Machine-learning estimates, not calculations

Q: What does ML-r2SCAN+rVV10 give for Si(100) grown on KLuS2(10-11)?
A: The work of separation is 1.04 J/m².

Q: What does ML-r2SCAN+rVV10 give for Ca3SnO(110) grown on PtS(101)?
A: The work of separation is 1.75 J/m².

Task: estimate the ML-r2SCAN+rVV10 result for hexagonal Co(0001) grown on Au(111).
Answer: work of separation 3.05 J/m²

Q: What does ML-r2SCAN+rVV10 give for P-3m1 BaMg2P2(10-11) on R-3m CdCN2(01-12)?
A: The work of separation is 0.75 J/m².

Q: What does ML-r2SCAN+rVV10 give for Tl(10-10) grown on Ge(100) (remark: this method failed a lab check: work of separation)?
A: The work of separation is 1.16 J/m².

Q: What does ML-r2SCAN+rVV10 give for Fm-3m Th(110) on P63/mmc NbSe2(0001)?
A: The work of separation is 2.2 J/m².

Q: What does ML-r2SCAN+rVV10 give for VRh3(110) grown on Ta2AlC(0001)?
A: The work of separation is 5.73 J/m².

Task: estimate the ML-r2SCAN+rVV10 result for ZnGeP2(110) grown on NbRuSb(110).
Answer: work of separation 2.12 J/m²

Q: What does ML-r2SCAN+rVV10 give for Fm-3m Au(111) on Pmc21 AlInN2(100) [wurtzite (11-20)] (remark: this method failed a lab check: work of separation)?
A: The work of separation is 1.64 J/m².

Q: What does ML-r2SCAN+rVV10 give for PdHg(111) grown on BaCu4S3(021) (remark: this method failed a lab check: work of separation)?
A: The work of separation is 1.53 J/m².

Task: estimate the ML-r2SCAN+rVV10 result for VN(100) grown on CoGa3(001).
Answer: work of separation 1.73 J/m²

Task: estimate the ML-r2SCAN+rVV10 result for Ge(110) grown on tetragonal GeO2(101).
Answer: work of separation 1.47 J/m²